Properties predicted by machine learning for possibly hypothetical materials

With an ML model of a calculation of effective masses (r²SCAN on HSE06's structure, without spin-orbit coupling), we obtain for Mo₃ThK₂O₁₂ [C2/c] an avg. m_h* of 9.3 m_0. With ML-r²SCAN+rVV10, we obtain for InLi₂RbAs₂ [C2/c] a hole effective mass m_h* of 0.59 m_0. With ML-r²SCAN+U, we obtain for NiGaF5 [I-42d] a hole effective mass m_h* of 15.9 m_0. With ML-r2SCAN meta-GGA, we obtain for Pu₃NaRb₄O₁₂ [Im-3m] a hole effective mass m_h* of 4.0 m_0.